Estimated by a model fitted to DFT

Ir3Ge7(100)/FePd(001) interface by surrogate r2SCAN+rVV10 => work of separation (WoS) 3.5 J/m²
F-43m SiC(110) on Pa-3 RuTe2(110) by surrogate r2SCAN+rVV10 => work of separation (WoS) 1.8 J/m²
AuSn4(010)/SrTl(100) interface by surrogate r2SCAN+rVV10 => work of separation (WoS) 1.6 J/m²
P63/mmc Ru(0001) on P4132 Mo3Al2C(100) by surrogate r2SCAN+rVV10 => work of separation (WoS) 4.6 J/m²
Fd-3m ZrMo2(100) on P6/mmm ScB2(11-20) by surrogate r2SCAN+rVV10 => work of separation (WoS) 5 J/m²
Hf(0001)/ZrNi3(10-11) interface by surrogate r2SCAN+rVV10 => work of separation (WoS) 5.2 J/m²
RuAl(110) on Mo2N(001) (anti-anatase structure) by surrogate r2SCAN+rVV10 (remark: this method has passed no lab check, and failed one on pairs that react) => interfacial cleavage energy 3.8 J/m²
P63mc ZnO(10-10) on Pm-3m RbHgF3(110) by surrogate r2SCAN+rVV10 => work of separation (WoS) 1.1 J/m²
PdSi(011)/CuAu(101) interface by surrogate r2SCAN+rVV10 => work of separation (WoS) 2.4 J/m²
P63/mcm Ti5Si3(10-11) on P-43m Cu3NbS4(110) by surrogate r2SCAN+rVV10 (remark: this method failed a lab check: work of separation) => work of separation (WoS) 2.2 J/m²
LaOCl(001)/NaYS2(0001) interface by surrogate r2SCAN+rVV10 => work of separation (WoS) 0.2 J/m²
Fm-3m NiSi2(111) on Pnma NiSi(001) by surrogate r2SCAN+rVV10 => work of separation (WoS) 2.5 J/m²